Neural-network predictions for real and hypothetical materials (not simulated directly):

At the ML-r2SCAN shifted to the HSE06 gap level, AgF6LiZr [No. 163] shows an efficiency of an ideal solar cell 0.5 μm thick by direct absorption of 0.0 %.
According to ML-r2SCAN+rVV10 shifted to the HSE06 gap, Se2SrTe2Y2 [No. 1] has an efficiency of an ideal solar cell 0.5 μm thick by direct absorption of 9.2 %.
According to ML-r2SCAN+rVV10 shifted to the HSE06 gap, astatine monobromide (AtBr) [No. 99] has an efficiency of an ideal solar cell 0.5 μm thick by direct absorption of 11.8 %.
According to ML-r2SCAN shifted to the HSE06 gap, CdCr2Cs3S7Ti [No. 1] has an efficiency of an ideal solar cell 0.5 μm thick by direct absorption of 19.9 %.
According to ML-r2SCAN shifted to the HSE06 gap, FNb2O7Ta [No. 12] has an efficiency of an ideal solar cell 0.5 μm thick by direct absorption of 0.1 %.
According to ML-r2SCAN shifted to the HSE06 gap, AgBSe2 [No. 161] has an efficiency of an ideal solar cell 0.5 μm thick by direct absorption of 7.1 %.
According to ML-r2SCAN+U shifted to the HSE06 gap, MnO5Se [No. 62] has an efficiency of an ideal solar cell 0.5 μm thick by direct absorption of 16.6 %.
At the ML-r2SCAN shifted to the HSE06 gap level, FrSc(PbO3)2 [C2/c] shows an efficiency of an ideal solar cell 0.5 μm thick by direct absorption of 8.1 %.
At the ML-r2SCAN+U shifted to the HSE06 gap level, CoMgO8SrTa2 [No. 2] shows an efficiency of an ideal solar cell 0.5 μm thick by direct absorption of 0.1 %.
According to ML-r2SCAN shifted to the HSE06 gap, ScSF [P63/mmc] has an efficiency of an ideal solar cell 0.5 μm thick by direct absorption of 1.1 %.
According to ML-r2SCAN+rVV10 shifted to the HSE06 gap, HgLi2Se4Si [No. 189] has an efficiency of an ideal solar cell 0.5 μm thick by direct absorption of 11.2 %.
At the ML-r2SCAN+rVV10 shifted to the HSE06 gap level, AlGaMgTe4 [No. 82] shows an efficiency of an ideal solar cell 0.5 μm thick by direct absorption of 8.3 %.
According to ML-r2SCAN shifted to the HSE06 gap, CsF12Na2Rb2SmTi [No. 57] has an efficiency of an ideal solar cell 0.5 μm thick by direct absorption of 0.0 %.
According to ML-r2SCAN+rVV10 shifted to the HSE06 gap, Li3NpSe6Sr2 [No. 12] has an efficiency of an ideal solar cell 0.5 μm thick by direct absorption of 26.4 %.
At the ML-r2SCAN+rVV10 shifted to the HSE06 gap level, BeHgTe2 [No. 31] shows an efficiency of an ideal solar cell 0.5 μm thick by direct absorption of 24.0 %.
At the ML-r2SCAN shifted to the HSE06 gap level, Cs2Hg2O3 [No. 12] shows an efficiency of an ideal solar cell 0.5 μm thick by direct absorption of 1.5 %.
According to ML-r2SCAN+rVV10 shifted to the HSE06 gap, FH15O3P4Sr8 [No. 2] has an efficiency of an ideal solar cell 0.5 μm thick by direct absorption of 2.1 %.
According to ML-r2SCAN+U+rVV10 shifted to the HSE06 gap, C4H14N2O10Po2V2 [No. 2] has an efficiency of an ideal solar cell 0.5 μm thick by direct absorption of 0.0 %.
According to ML-r2SCAN+U shifted to the HSE06 gap, Cd2NiFe10Sn2O22 [P-3m1] has an efficiency of an ideal solar cell 0.5 μm thick by direct absorption of 2.3 %.
According to ML-r2SCAN shifted to the HSE06 gap, Cs2ZrTe3O12 [R-3m] has an efficiency of an ideal solar cell 0.5 μm thick by direct absorption of 0.0 %.
At the ML-r2SCAN shifted to the HSE06 gap level, AsNbO4 [No. 33] shows an efficiency of an ideal solar cell 0.5 μm thick by direct absorption of 0.1 %.
According to ML-r2SCAN shifted to the HSE06 gap, Au2BaS4 [No. 88] has an efficiency of an ideal solar cell 0.5 μm thick by direct absorption of 21.3 %.
According to ML-r2SCAN+rVV10 shifted to the HSE06 gap, As2Ba2Br2H10O4 [No. 15] has an efficiency of an ideal solar cell 0.5 μm thick by direct absorption of 0.3 %.
At the ML-r2SCAN shifted to the HSE06 gap + SOC level, AuI4In [No. 82] shows an efficiency of an ideal solar cell 0.5 μm thick by direct absorption of 20.2 %.
At the ML-r2SCAN shifted to the HSE06 gap level, CsCuSe3Zr [No. 2] shows an efficiency of an ideal solar cell 0.5 μm thick by direct absorption of 27.7 %.
According to ML-r2SCAN+rVV10 shifted to the HSE06 gap, PaRb2SiTe4 [No. 166] has an efficiency of an ideal solar cell 0.5 μm thick by direct absorption of 17.2 %.
According to ML-r2SCAN shifted to the HSE06 gap, Cs2TiO3 [Cmce] has an efficiency of an ideal solar cell 0.5 μm thick by direct absorption of 0.0 %.
At the ML-r2SCAN+rVV10 shifted to the HSE06 gap level, C14H21NO4 [P-1] shows an efficiency of an ideal solar cell 0.5 μm thick by direct absorption of 0.1 %.
According to ML-r2SCAN+rVV10 shifted to the HSE06 gap, Fr2BiPb6BrO8 [Cmcm] has an efficiency of an ideal solar cell 0.5 μm thick by direct absorption of 4.3 %.
According to ML-r2SCAN+U shifted to the HSE06 gap, NaTl2CrF6 [Fm-3m] has an efficiency of an ideal solar cell 0.5 μm thick by direct absorption of 0.0 %.
At the ML-r2SCAN shifted to the HSE06 gap level, CsKAg2O2 [Pnnm] shows an efficiency of an ideal solar cell 0.5 μm thick by direct absorption of 2.5 %.
At the ML-r2SCAN+rVV10 shifted to the HSE06 gap level, C12H12ClI [No. 12] shows an efficiency of an ideal solar cell 0.5 μm thick by direct absorption of 0.2 %.